ML-r²SCAN+rVV10 predicts that AgNa6K2AtBr10 (C2/m, monoclinic) has a formation energy from the elements of -1.5 eV per atom.
ML-r²SCAN, quasi-harmonic to first order gives Ta2Co9SiGe9 (P3m1) an αV/3 at 300 K (r2SCAN) of 10 ppm/°C.